In place of calculations or measurements, all entries below give a machine-learned model's estimate of what the named method would yield. Some random noise has been added.

According to surrogate HSE06, the pairing energy for neutral defects (energy cost of separating the pair) for the complex formed by a Co-on-Ge substitution and a Se-on-Si substitution (CoGe–SeSi) in zincblende SiGe (ordered alloy structure) equals 2.0 eV.
For the Yb/Si(100) heterointerface hosting Ga occupying one Si site (remark: an idealized interface), the segregation energy (negative when the best interface site is more stable than a site inside the semiconductor) at the surrogate r²SCAN level of theory is -1.8 eV.
Using surrogate r²SCAN, we find that the relaxed separation energy per unit area for a film of Au(111) on Nb-terminated NbB₂(0001) with an amount of C equivalent to 1.00 ML at the interface (remark: not checked against measurements) is 0.89 J/m².
As for an extra Ti atom between lattice sites at the plane of contact between LaCu₂ and Si(111) (remark: an idealized interface), the interface segregation energy (referenced to the dopant inside the semiconductor, negative if the best interface site attracts it) with surrogate r²SCAN comes out at -0.83 eV.
